Estimates, from a fitted model

For each compound: ML-estimated band gap [electron volts]; ML-estimated high-frequency relative permittivity; ML-estimated thermal conductivity [W m⁻¹ K⁻¹]; ML-estimated atomic volume [Å³]
CsCeCoS3 (No. 63): 1.49, 4.76, 1.06, 27.6
Bi0.01Sb0.99TeI: 1.20, 12.7, 0.93, 34.9
ZnAlSbSe: 1.76, 7.9, 6.7, 25.8
B1.8Bi0.2O3: 4.40, 2.87, 4.07, 10.81
Mn2SnTeS7: 1.54, 8.1, 1.41, 22.4
Cu0.2Ag0.8AsS2: 1.80, 8.3, 0.492, 21.0
Sc2ZnSe0.96S3.04: 1.87, 6.2, 2.89, 21.3
Sr3La2Br2O5: 4.88, 3.80, 1.82, 20.4